Estimates, from a fitted model

Columns: ML-estimated bandgap [eV]; ML-estimated linear thermal expansion coefficient [10⁻⁶/K]; ML-estimated formation energy [eV/atom]; ML-estimated maximum zone-centre phonon frequency [cm⁻¹]
LaNbMg2N4 | 2.69, 9, -1.3, 801
Cs2ZrAg2S4 | 2.85, 21, -1.2, 375
Hf3Ca4O10 | 5.90, 9, -3.7, 767
TlCuBr3 | 1.60, 28, -0.69, 222
Ca3Be2CdAs2P2 | 1.55, 12, -0.9, 514
Ge0.994Y0.006O | 2.11, 15, -1.4, 603
Eu3Ga2As4 | 0.58, 13, -1.1, 229
Ge0.92Sn0.08Bi2Te4 | 0.21, 19, -0.22, 153
Cs2SmCu3Se4 | 1.69, 21, -1.1, 218
BrF | 2.71, 46, -0.58, 485
Y2BeO3.4S0.6 | 4.52, 8, -3.5, 859
Na11Mn2Sb5 | 0.94, 27, -0.49, 228
Cs2Y7H5O14 | 5.42, 12, -3.0, 2014
Na2Cd(SnSe3)2 | 2.12, 15, -0.70, 266
Ce1.2Er0.8O3 | 2.79, 10, -3.9, 541
BaMgIn2Se5 | 2.22, 11, -1.2, 317
Ce0.1K3O8P2Y0.9 | 7.23, 19, -3.0, 1120
Pb0.9Sn0.1S (No. 62) | 0.84, 20, -0.49, 180
NaGa(WO4)2 | 4.06, 11, -2.2, 958
As4Pb9O15 | 2.76, 18, -1.3, 704
NaIn(BrO3)4 | 4.82, 35, -0.40, 880
LiIn0.9Nd0.1O2 (No. 141) | 4.12, 16, -2.1, 607
InS6Y3 | 2.25, 11, -2.0, 358
K2BaSnS4 (No. 161) | 3.30, 24, -1.5, 359